# Estimates from a network trained on simulations for known or invented materials (not calculations)

1. LiYZn17 in R3m, (11-20) surface: ML-r²SCAN work function Φ 4.2 eV